Machine-learning estimates, not calculations

Mo(111) deposited on ZrS$_2$(0001) by estimated r2SCAN+rVV10 (remark: this method failed a lab check: work of separation) → work of separation 1.99 J/m²
HfC(100) deposited on Ta$_2$Si(211) by estimated r2SCAN+rVV10 → work of separation 2.81 J/m²
Na(110) coating on Sb$_2$O$_3$(100) by estimated r2SCAN+rVV10 (remark: this method failed a lab check: a work of adhesion's change between two substrates) → work of separation 0.42 J/m²
P63/mmc Hf(10-10) on I4/mcm Mo5Si3(100) by estimated r2SCAN+rVV10 → work of separation 4.51 J/m²
Nb(110) deposited on MnPt(001) by estimated r2SCAN+rVV10 → work of separation 4.21 J/m²
LaPb$_3$(110) deposited on Si(110) by estimated r2SCAN+rVV10 (remark: this method failed a lab check: work of separation) → work of separation 1.85 J/m²
VH$_2$(110) deposited on BaAgSb(11$\bar{2}$0) by estimated r2SCAN+rVV10 (remark: this method failed a lab check: work of separation) → work of separation 1.27 J/m²
NbP(101) deposited on TiO$_2$(110) [P4$_2$/mnm] by estimated r2SCAN+rVV10 (remark: this method failed a lab check: work of separation) → work of separation 0.88 J/m²
Pm-3m HoTl(110) on Pnma TcP3(100) by estimated r2SCAN+rVV10 (remark: this method failed a lab check: work of separation) → work of separation 2.25 J/m²
NbP(001) deposited on LaNbO$_4$(110) by estimated r2SCAN+rVV10 (remark: this method failed a lab check: work of separation) → work of separation 1.59 J/m²
In(101) deposited on RbAgO(101) by estimated r2SCAN+rVV10 (remark: this method failed a lab check: work of separation) → work of separation 0.53 J/m²
WC(10$\bar{1}$1) deposited on NbO(100) by estimated r2SCAN+rVV10 → work of separation 4.4 J/m²
Pm-3m NbRh3(111) on Pm-3m SrTiO3(100) by estimated r2SCAN+rVV10 (remark: this method failed a lab check: work of separation) → work of separation 1.95 J/m²
Pt$_2$Si$_3$(10$\bar{1}$0) deposited on Co$_3$O$_4$(100) by estimated r2SCAN+rVV10 (remark: this method failed a lab check: work of separation) → work of separation 3.29 J/m²
hexagonal NbN(10$\bar{1}$0) deposited on YPd$_3$(111) by estimated r2SCAN+rVV10 → work of separation 2.33 J/m²
Y(0001) coating on CoSi(001) by estimated r2SCAN+rVV10 (remark: this method has passed no lab check, and failed one on pairs that react) → work of separation 3.72 J/m²
PtTe(0001) deposited on Ti$_2$InN(0001) by estimated r2SCAN+rVV10 → work of separation 2.59 J/m²
Cu$_3$Al(001) deposited on YNi$_2$(111) by estimated r2SCAN+rVV10 → work of separation 3.29 J/m²
V$_3$Ge(111) deposited on Ge(111) by estimated r2SCAN+rVV10 (remark: this method failed a lab check: work of separation) → work of separation 3.54 J/m²
Pd$_{13}$Te$_3$(111) deposited on hexagonal Co(0001) by estimated r2SCAN+rVV10 → work of separation 2.89 J/m²
Pm-3m MgPd(110) on I-42d ZnGeAs2(110) by estimated r2SCAN+rVV10 (remark: this method failed a lab check: work of separation) → work of separation 1.7 J/m²
V(110) deposited on CuScO$_2$(10$\bar{1}$0) by estimated r2SCAN+rVV10 (remark: this method failed a lab check: work of separation) → work of separation 3.06 J/m²
MoGe$_2$(100) deposited on Y$_2$BiO$_2$(001) by estimated r2SCAN+rVV10 → work of separation 2.51 J/m²
RuSi(110) deposited on CuInSe$_2$(110) by estimated r2SCAN+rVV10 → work of separation 1.45 J/m²
P213 RuGe(100) on Fm-3m PbSe(100) by estimated r2SCAN+rVV10 → work of separation 1.18 J/m²
DyH$_2$(111) deposited on Ti$_2$C(100) by estimated r2SCAN+rVV10 → work of separation 2.11 J/m²
P63/mmc Sr(10-10) on I41/a CaWO4(112) by estimated r2SCAN+rVV10 (remark: this method failed a lab check: work of separation) → work of separation 0.85 J/m²
Fm-3m Au(110) on R-3c Ga2O3(01-12) by estimated r2SCAN+rVV10 (remark: this method failed a lab check: work of separation) → work of separation 1.08 J/m²
SrRuO$_3$(010) deposited on FeP$_2$(101) by estimated r2SCAN+rVV10 (remark: this method failed a lab check: work of separation) → work of separation 3.03 J/m²
Al(110) deposited on Ba$_5$Nb$_4$O$_{15}$(0001) by estimated r2SCAN+rVV10 (remark: this method failed a lab check: work of separation) → work of separation 0.7 J/m²
Ag$_3$Sn(001) deposited on MgPd(110) by estimated r2SCAN+rVV10 → work of separation 1.88 J/m²
NiMnSb(111) deposited on PdCoO$_2$(01$\bar{1}$5) by estimated r2SCAN+rVV10 → work of separation 3.89 J/m²